Machine-learning estimates, not calculations

WSi₂(110)/AgScSe₂(101̄2) interface | estimated r2SCAN+rVV10 (remark: this method failed a lab check: work of separation) | W_sep: 1.55 J/m²
LaZn(111)/TbHg(110) interface | estimated r2SCAN+rVV10 | W_sep: 1.98 J/m²
TaTe₄(110)/Hf₃Ge₂(100) interface | estimated r2SCAN+rVV10 | W_sep: 2.01 J/m²
hexagonal Co(101̄1)/In(001) interface | estimated r2SCAN+rVV10 | W_sep: 2.32 J/m²
Pt₂Si(101)/Ti₂N(111) interface | estimated r2SCAN+rVV10 | W_sep: 3.77 J/m²
ScPt(110)/ZnGa₂O₄(110) interface | estimated r2SCAN+rVV10 (remark: this method failed a lab check: work of separation) | W_sep: 3 J/m²
TaGe₂(101̄0)/MgWO₄(010) interface | estimated r2SCAN+rVV10 (remark: this method failed a lab check: work of separation) | W_sep: 1.18 J/m²
Ir(100)/SrNb₂O₆(010) interface | estimated r2SCAN+rVV10 (remark: this method failed a lab check: work of separation) | W_sep: 1.49 J/m²